Surrogate-model predictions for materials that may not exist:

A Sb<sub>S</sub> center in InZn<sub>3</sub>CuS<sub>5</sub> (space group #1) (in the growth that favours it most) was studied in ML-r²SCAN with HSE06 band edges (remark: further charges may be stable), where its defect formation energy E^f for a mid-gap Fermi level equals 1.49 eV.
Ba vacancy in BaZn2O3 (space group Immm) (in the growth that favours it most) was studied in ML-r²SCAN with HSE06 band edges (remark: further charges may be stable), where its defect formation energy E^f for a mid-gap Fermi level equals 0.71 eV.
Within ML-r²SCAN with HSE06 band edges, a H<sub>i</sub> center in C<sub>6</sub>H<sub>14</sub>N<sub>8</sub>NiO<sub>2</sub> (space group #14) (in the growth that favours it most) (remark: further charges may be stable) is found to have a defect formation energy E^f for a mid-gap Fermi level of 1.53 eV.
An As<sub>Ga</sub> center in GaIn<sub>3</sub>As<sub>4</sub> (space group #215) (in the growth that favours it most) was studied in ML-r²SCAN+rVV10 with HSE06 band edges (remark: further charges may be stable), where its defect formation energy E^f for a mid-gap Fermi level equals 1.12 eV.